formula  symmetry  method  result
monoclinic In(C<sub>2</sub>H<sub>5</sub>O<sub>2</sub>Br)(BrO<sub>3</sub>)  Cc, monoclinic  ML-HSE06  ε<sub>∞</sub> 2.69
triclinic Ba<sub>18</sub>Ge<sub>10</sub>N<sub>2</sub>O<sub>3</sub>  P1, triclinic  ML-r2SCANh  ε<sub>∞</sub> 10.1
Bi7Ta3Te18  C2/m  ML-r2SCAN  r2SCAN high-frequency relative permittivity 22.2
W2SeO3  P-6m2  ML-r2SCAN and r2SCAN+rVV10  ε<sub>∞</sub> 9.2
triclinic Cs<sub>3</sub>KHf<sub>2</sub>O<sub>6</sub>  P-1, triclinic  ML-r2SCAN  ε<sub>∞</sub> 3.10
Ra4Ti3O10  Fmm2  ML-r2SCAN  ε<sub>∞</sub> 4.93
orthorhombic Fe<sub>8</sub>Bi<sub>3</sub>Mo<sub>9</sub>O<sub>33</sub>  C222, orthorhombic  ML-HSE06, on the structure from r2SCAN+U  ε<sub>∞</sub> 6.38
monoclinic NaCaV<sub>2</sub>IrO<sub>8</sub>  C2/c, monoclinic  ML-HSE06  ε<sub>∞</sub> 4.73
monoclinic Mn<sub>3</sub>AlAs<sub>3</sub>  Cm, monoclinic  ML-r2SCAN and HSE06  ε<sub>∞</sub> 10.4
tetragonal Rb<sub>2</sub>Sn<sub>4</sub>SBr<sub>8</sub>  I4/m, tetragonal  ML-HSEsol  ε<sub>∞</sub> 4.42
cubic IrSbTe  P2<sub>1</sub>3, cubic  ML-HSE06  ε<sub>∞</sub> 16.5
monoclinic KNaTiSe<sub>3</sub>  C2/c, monoclinic  ML-r2SCAN  ε<sub>∞</sub> 5.74
monoclinic Mg<sub>5</sub>Zn<sub>2</sub>O<sub>7</sub>  C2/m, monoclinic  ML-r2SCAN  ε<sub>∞</sub> 3.41
trigonal Ca<sub>3</sub>SmH<sub>9</sub>  P-3m1, trigonal  ML-r2SCAN  r2SCAN high-frequency relative permittivity 5.02
rhombohedral potassium fluoroboratoberyllate  R32, rhombohedral  ML-HSE06  ε<sub>∞</sub> 2.08
monoclinic Sr<sub>3</sub>V<sub>2</sub>O<sub>7</sub>  Cm, monoclinic  ML-HSE06  ε<sub>∞</sub> 4.91
hexagonal La<sub>3</sub>NbH<sub>6</sub>I<sub>8</sub>  P6<sub>3</sub>, hexagonal  ML-r2SCAN and r2SCAN+rVV10  ε<sub>∞</sub> 5.19
monoclinic CaSc<sub>4</sub>O<sub>7</sub>  C2/c, monoclinic  ML-HSE06  ε<sub>∞</sub> 3.27
SF2  Pm-3m  ML-HSE06  ε<sub>∞</sub> 2.35
scheelite dysprosium orthovanadate  -  ML-r2SCAN  r2SCAN high-frequency relative permittivity 4.67
Li3VO4  I-43m  ML-HSE06  ε<sub>∞</sub> 3.88
Rb3TaS4  C2/m  ML-HSE06  ε<sub>∞</sub> 3.33
orthorhombic CaBeI<sub>4</sub>  Pnma, orthorhombic  ML-HSE06  ε<sub>∞</sub> 3.63
Cd3BeS4  P-43m  ML-r2SCAN  r2SCAN high-frequency relative permittivity 5.43
cubic cobalt indate  Fd-3m, cubic  ML-HSE06, on the structure from r2SCAN+U  ε<sub>∞</sub> 3.98
rhombohedral As<sub>2</sub>Te<sub>2</sub>S  R-3m, rhombohedral  ML-HSE06+D3  ε<sub>∞</sub> 27.7
BaB2O4  R3c  ML-HSE06  ε<sub>∞</sub> 2.55
MgGaPSe  R3m  ML-r2SCANh  ε<sub>∞</sub> 6.28
monoclinic AgTiPaO<sub>5</sub>  C2/c, monoclinic  ML-r2SCAN  ε<sub>∞</sub> 4.45
monoclinic Dy<sub>8</sub>Mn<sub>4</sub>PdPt<sub>3</sub>O<sub>24</sub>  P2/m, monoclinic  ML-r2SCAN+U and HSE06  ε<sub>∞</sub> 5.44
triclinic Ba<sub>5</sub>Th<sub>3</sub>Al<sub>6</sub>PtO<sub>21</sub>  P-1, triclinic  ML-r2SCAN  r2SCAN high-frequency relative permittivity 3.90
Cs4Cu6O5  P63/m  ML-r2SCAN+U and HSE06  ε<sub>∞</sub> 3.44